# Values estimated by a neural network

- CuP₂O₆ (P2₁3, No. 198), neutral Cu vacancy (V_Cu), μ_Cu at the Cu-rich limit: ML-r²SCAN energy of formation 4.6 eV
- MnPtGa intermetallic (P6₃/mmc, No. 194), neutral Mn vacancy (V_Mn), μ_Mn at the Mn-rich limit: ML-r²SCAN energy of formation 1.1 eV
- Zr₆AlO (zirconium aluminum oxide) (R-3, No. 148), neutral Zr vacancy (V_Zr), μ_Zr at the Zr-rich limit: ML-r²SCAN+U energy of formation 2.3 eV
- SrLaAs (strontium lanthanum arsenide) (P6₃/mmc, No. 194), neutral La vacancy (V_La), μ_La at the La-rich limit: ML-r²SCAN energy of formation 0.8 eV
- ordered Cs₀.₂₅Na₀.₇₅DyO₂ (P6₃/mmc, No. 194), neutral O vacancy (V_O), μ_O at the O-rich limit: ML-r²SCAN energy of formation 6.8 eV
- Al₃Au intermetallic (Pm-3n, No. 223), neutral Au vacancy (V_Au), μ_Au at the Au-rich limit: ML-r²SCAN energy of formation 3.1 eV
- Mg6RhBi2 (Immm), neutral Mg vacancy, Mg-rich: ML-r²SCAN+rVV10 energy of formation 0.8 eV
- Zr₂AsSe (P6₃/mmc, No. 194), neutral Zr vacancy (V_Zr), μ_Zr at the Zr-rich limit: ML-r²SCAN energy of formation 1.0 eV
- TiSi2O6 (Pbca), neutral O vacancy, O-rich: ML-r²SCAN energy of formation 5.6 eV
- Li2Hf9H4N9 (R-3m), neutral N vacancy, N-rich: ML-r²SCAN energy of formation 3.5 eV
- ordered ZnTe₀.₂S₀.₈ (I-4m2, No. 119), neutral S vacancy (V_S), μ_S at the S-rich limit: ML-r²SCAN+rVV10 energy of formation 3.9 eV
- MnCd₄S₅ (manganese cadmium sulfide) (R3m, No. 160), neutral Mn vacancy (V_Mn), μ_Mn at the Mn-rich limit: ML-r²SCAN+rVV10 energy of formation 4.4 eV